# Surrogate-model predictions for materials that may not exist

cubic GaZnCoHf [F-43m] was studied in ML-r²SCAN, where its reflectivity (450 nm) equals 48.4 %. tetragonal NbGe<sub>7</sub> [I4/mmm] was studied in ML-r²SCAN, where its absorptive part of the interband relative permittivity at 3 eV equals 23.6. orthorhombic AlGaN<sub>2</sub>(010) [wurtzite (10-10)] covered by cubic lanthanum antimonide (100) was studied in ML-r2SCAN+rVV10 with HSE06 band edges (remark: this method failed a lab check), where its p-type barrier height equals 2.46 eV. amorphous In89Mg11 oxide was studied in ML-r2SCAN+rVV10 (remark: a learned potential made the glass), where its mean cation coordination number equals 5.51. A F-on-O substitution (FO) in orthorhombic TlHCO<sub>2</sub> [Pnna] was studied in ML-HSE (remark: further charges may be stable), where its donor ionization energy (0/+1) equals 1.83 eV. trigonal WScN [P3m1] was studied in ML-r²SCAN, where its root-mean-square Fermi velocity equals 4.74 ×10⁵ m/s. Within ML-r²SCAN, Sm$_{3}$MgO [No. 47] is found to have a dip position in the reflection spectrum of 539 nm. Within ML-r2SCAN with HSE06 band edges, the 4H-SiC(0001)–YZn<sub>12</sub> interface (remark: this method failed a lab check) is found to have a p-type barrier height of 1.65 eV. Within ML-r²SCAN, tetragonal NbLaNaKO<sub>5</sub> [P4/nmm] is found to have an estimated slope of the minimum direct gap vs. ln(V/V<sub>0</sub>) of -0.74 eV. monoclinic Li<sub>3</sub>MoO<sub>4</sub>H [P2<sub>1</sub>/m] was studied in ML-r2SCAN+rVV10, where its splitting of the top two valence bands equals 0.004 eV. Within ML-r2SCAN+rVV10, orthorhombic C<sub>12</sub>H<sub>8</sub>CdN<sub>10</sub>O<sub>2</sub> [Aea2] is found to have a Pugh's ratio B/G of 2.74. rhombohedral BaNiSe<sub>2</sub>O<sub>8</sub> [R-3] (at 300 kelvin) was studied in ML-r2SCAN+U, where its median free path ℓ of the phonons that carry heat equals 14.8 nm.